{"formula": "Se2Ni9Cu", "sg": "P4/mmm", "xc": "ML-DFT-r2SCAN", "ρλ [×10⁻¹⁶ Ω m²]": 17}
{"formula": "SrPaMoO6", "sg": "P-31c", "xc": "ML-r2SCAN shifted to the HSE06 gap + SOC", "direct absorption coefficient at 589 nm [per μm]": 3}
{"formula": "CoRuGaIn", "sg": "F-43m", "xc": "ML-DFT-r2SCAN", "rms Fermi velocity ⟨v_F²⟩^(1/2) [×10⁵ m/s]": 6.1}
{"formula": "La6AsP3Se2", "sg": "C2/m", "xc": "ML-DFT-r2SCAN", "ρλ along the worst axis [×10⁻¹⁶ Ω m²]": 28}